{"compound": "HfV₆Ni₄P₂O₂₀", "space_group": "P1, no. 1", "method": "ML-r2SCAN+U", "remark": "without LO-TO splitting", "highest zone-center phonon [cm⁻¹]": 979}
{"compound": "Tc₁₅Ir", "space_group": "Pm3̄m, no. 221", "method": "ML-DFT-r2SCAN", "remark": "without LO-TO splitting", "highest zone-center phonon [cm⁻¹]": 228}